# Predictions of a model fitted to DFT for materials that may not exist (not calculations)

ML-r2SCAN+U gives Ag2CuO4Ti (space group P2/m) (remark: without LO-TO splitting) an ω_max(Γ) of 681 1/cm.

ML-DFT-r2SCAN gives CaSrPt2Sb2 (space group P-3m1) a predicted band-gap energy of 0.0 eV.